Rough figures, taken from calculations and perturbed at random

When S on O's site next to S on O's site in monoclinic HfO2 (space group P21/c) is calculated with approximate HSE06 (remark: the host may rearrange around S_O–S_O(+8); S_O–S_O(+8) may not be converged; S_O–S_O(+6) may not be converged; the host may rearrange around S_O–S_O(+6); a level of S_O–S_O may be missing), the charge transition level (+8/+6) below the conduction band minimum is 5.04 eV.